{"formula": "Al2S2Se2Sr", "sg": "Cccm", "xc": "ML-r2SCAN+rVV10", "predicted band gap [eV]": 3.83}
{"formula": "Mn3NO4", "sg": "P21/m", "xc": "ML-r2SCAN", "predicted band gap [eV]": 0.36}